Surrogate-model predictions

formula & method & remark & work of separation [J/m^2] \\
\hline
P4/mmm PdHg(101) on P2/c InTaO4(010) & ML-r2SCAN+rVV10 & this method failed a lab check: work of separation & 0.88 \\
cubic RuSi (100) covered by hexagonal BaNiO3 (11-20) & ML-r2SCAN+rVV10 & - & 2.2 \\
TiGa$_3$(001) on a CaGeN$_2$(001) substrate & ML-r2SCAN+rVV10 & this method failed a lab check: work of separation & 2.64 \\
VH$_2$(110) on a SiC(110) [F$\bar{4}$3m] substrate & ML-r2SCAN+rVV10 & this method failed a lab check: work of separation & 3.06 \\
NbTe$_4$(111) on a TiN(100) substrate & ML-r2SCAN+rVV10 & - & 0.81 \\
LaLuO$_3$(100) on a Bi$_2$Al$_4$O$_9$(100) substrate & ML-r2SCAN+rVV10 & - & 0.52 \\
Co$_2$Al$_9$(101) on a PtSb(10$\bar{1}$0) substrate & ML-r2SCAN+rVV10 & - & 2.05 \\
Sc(0001) on top of Ta-terminated TaN(0001) (tungsten carbide type) & ML-r2SCAN+rVV10 & this method has passed no lab check, and failed one on pairs that react & 4.17 \\